crystal  method  interface dipole [eV]
TaN(10$\bar{1}$0) (P$\bar{6}$m2) on SiAsSe(001) (Pnna), lattice match 2  ML-r2SCAN+rVV10  0.3
Fm-3m RbI(100) on Pmn21 Cu2MgSiS4(110)  ML-r2SCAN+rVV10  -1.0
P-3m1 SrMg2Bi2(0001) on P21/c LaTaO4(100)  ML-r2SCAN+rVV10  1.2
P21/m ZrS3(001) on Pmc21 AlGaN2(010) [wurtzite (10-10)]  ML-r2SCAN+rVV10  -0.4
hexagonal C(0001) on RbBr(100)  ML-r2SCAN+rVV10  0.0
RuAl(111) on Mg$_{2}$Si(111)  ML-r2SCAN+rVV10  1.6
R-3m B6O(0001) on P21/c BaO2H2(10-1)  ML-r2SCAN+rVV10  2.9
ZnTiO$_{3}$(10$\bar{1}$4) on MgMoN$_{2}$(0001)  ML-r2SCAN+rVV10  1.1
CuAlS$_{2}$(110) on GaPO$_{4}$(0001)  ML-r2SCAN+rVV10  -0.8
Li$_{2}$PdO$_{2}$(011) on Sr$_{3}$AlN$_{3}$(0001) (P6$_{3}$/m)  ML-r2SCAN+rVV10  -0.1
ZnO(0001)A on ε-GaSe(0001)  ML-r2SCAN+rVV10  0.2
Fm-3m Pt(111) on R3m ZrCl2(0001)  ML-r2SCAN+rVV10  1.8